Estimates, from a fitted model

Columns: ML-estimated band gap [eV]; ML-estimated Debye θ [K]
Gd(ScS2)3: 1.73 355
LiCdAlTe3: 2.43 185
orthorhombic Sb2Se2.2S0.8 (Pnma): 1.25 183
La1.2MnCr0.8O4: 2.50 442
B0.93In0.07N: 4.67 966
BrCsH2O: 5.76 150
BaCuTe0.8O0.2F: 2.53 222
MnSb2IrO7: 1.82 430